Estimated by a model fitted to DFT

[estimated DFT-HSE06] cubic red copper oxide (Cu₂O) (No. 224), Au hopping between interstitial positions, cuprite, -1 charge state: migration barrier = 0.47 eV
[ML-predicted DFT-r2SCAN] C (Fd-3m), Ru migration by the interstitial mechanism, diamond-cubic, charge +1: migration barrier = 1.93 eV
[ML-predicted DFT-r2SCAN] hexagonal beryllium monoxide (BeO) (No. 186), vacancy-assisted diffusion of substitutional F on O sites, wurtzite, +1 charge state: migration barrier = 4.65 eV
[ML-estimated DFT-r2SCAN] hexagonal carborundum (SiC) (No. 186), vacancy-assisted diffusion of substitutional As on C sites, 4H, -1 charge state: migration barrier = 4.14 eV